## KGeTaO₅ (P1̄), Cl atom occupying an O lattice site (Cl(O))
ML-HSE06 hybrid DFT results
remark: further charges may be stable
ε(0/-1) − Ev: 4.2 eV

## In₈As₇P (F4̄3m), Mg atom occupying an In lattice site (Mg(In))
ML-DD-RSH-CAM results
remark: further charges may be stable
ε(0/-1) − Ev: 0.0 eV

## BeCd₃Te₄ (I4̄2m), Li atom occupying a Cd lattice site (Li(Cd))
ML-r2SCAN+rVV10 with HSE06 band edges results
remark: further charges may be stable
ε(0/-1) − Ev: 0.1 eV

## ZnGeN₂ (Pna2₁), Li atom occupying a Zn lattice site (Li(Zn))
ML-DD-RSH-CAM results
remark: further charges may be stable
ε(0/-1) − Ev: 0.8 eV

## Al₂MgO₄ (Fd3̄m), Li atom occupying a Mg lattice site (Li(Mg))
ML-r2SCAN with HSE06 band edges results
remark: further charges may be stable
ε(0/-1) − Ev: 1.8 eV

## Ga₄HgAs₄Se (R3m), F atom occupying a Se lattice site (F(Se))
ML-r2SCAN+rVV10 with HSE06 band edges results
remark: further charges may be stable
ε(0/-1) − Ev: 0.6 eV

## Be₂CaN₂ (I4/mcm), vacant Be site (Va(Be))
ML-r2SCAN with HSE06 band edges results
remark: further charges may be stable
ε(0/-1) − Ev: 1.2 eV

## ZnSiO3 (C2/c), B on Si's site
ML-r2SCAN with HSE06 band edges results
remark: further charges may be stable
ε(0/-1) − Ev: 1.8 eV

## UBa₂O₃N (Immm), K atom occupying a Ba lattice site (K(Ba))
ML-HSE06 hybrid DFT results
remark: further charges may be stable
ε(0/-1) − Ev: 0.4 eV

## ZnRb₄As₂ (R3̄m), interstitial As (Asᵢ)
ML-DD-RSH-CAM results
remark: further charges may be stable
ε(0/-1) − Ev: 1.6 eV

## Rb2CrO4 (C2/m), interstitial O
ML-r2SCAN with HSE06 band edges results
remark: further charges may be stable
ε(0/-1) − Ev: 3.5 eV

## NbLuO₄ (P2/c), interstitial Nb (Nbᵢ)
ML-HSE06 hybrid DFT results
remark: further charges may be stable
ε(0/-1) − Ev: 4.2 eV